Estimated by a model fitted to DFT

When I4/mmm PbF4(001) on Cmmm CdUO4(010) is calculated with ML-predicted r2SCAN+rVV10, the separation work is 0.5 J/m².
When cuprite Cu₂O(111) on a palmierite-type Ba₃V₂O₈(0001) substrate is calculated with ML-predicted r2SCAN+rVV10, the separation work is 0.7 J/m².